In place of calculations or measurements, all entries below give a machine-learned model's estimate of what the named method would yield. Some random noise has been added.

The ML-estimated r2SCAN+rVV10 data give the relaxed interfacial work of separation for the Sc(0001)-on-B-ended aluminium diboride-type HfB2(0001) interface carrying N at 6.7 atoms per nm² (remark: this method has passed no lab check, and failed one on pairs that react) as about 3.80 J/m².
The entry for the interface between Na(110) and TaB(111) (CrB structure) containing 0.40 ML of O (remark: this method has passed no lab check, and failed one on pairs that react) records the ML-estimated r2SCAN+rVV10 relaxed interfacial work of separation as about 1.34 J/m2.
According to ML-estimated r2SCAN+rVV10, the relaxed separation energy per unit area for Ag(111) on ZrO2-ended cubic perovskite-type BaZrO3(001) with 1.4e15 atoms/cm² of S between them (remark: this method failed a lab check: a work of adhesion's change between two substrates) equals 0.8 J/m².
At the ML-estimated r2SCAN+rVV10 level, the relaxed interfacial work of separation for Tl(0001) on ZrO2(-111) (baddeleyite structure) with 9.0 C atoms per square nanometre where the two meet (remark: this method failed a lab check: a work of adhesion's change between two substrates) is about 0.88 J/m2.
If ML-estimated r2SCAN+rVV10 is used for rock salt-type TiN(110) covered first with 12.4 atoms of Si per square nanometre and then with Pd(111) (remark: this method has passed no lab check, and failed one on pairs that react), the resulting relaxed film-substrate work of separation is 3.5 J/m².
The ML-estimated r2SCAN+rVV10 relaxed separation work (lower of the values for leaving the impurity on the film or on the substrate) for NiAl(110)/B-ended YB2(0001) (aluminium diboride structure) with F at 6.4 atoms per nm² between film and substrate (remark: this method has passed no lab check, and failed one on pairs that react) is about 2.3 J/m².
[ML-estimated r2SCAN+rVV10] The impurity-modified work of separation for a film of Pt(111) on AlF3(01-12) (rhombohedral trifluoride structure) with an amount of Mg equivalent to 0.80 ML at the interface (remark: this method failed a lab check: a work of adhesion's change between two substrates) is 0.94 J/m².
[ML-estimated r2SCAN] The relaxed separation energy per unit area for Y(0001) on rock salt-type HfC(001) with 2.8 F atoms per square nanometre where the two meet (remark: not checked against measurements) is 2.0 J/m².
Using ML-estimated r2SCAN, we find that the relaxed work of separation (cost per unit area of detaching the film, with the impurity on the more favourable face) for an overlayer of Au(111) on rock salt-type NaF(001) with O at a coverage of 0.20 ML at the buried interface (remark: not checked against measurements) is 0.18 J/m2.
Checked the ML-estimated r2SCAN impurity-modified work of separation for the interface between Au(111) and fluorite-type SrF2(111) containing 6.0 atoms/nm² of H (remark: not checked against measurements) and got about 0.1 J/m².
Next is YF3(001) (β-YF3 structure) covered first with Al impurities at 2.3e14 cm⁻² and then with Pb(001) (remark: not checked against measurements), where ML-estimated r2SCAN puts the work of separation (relaxed separated slabs minus the joined interface, per unit area, with the impurity on its preferred side) at 0.3 J/m2.
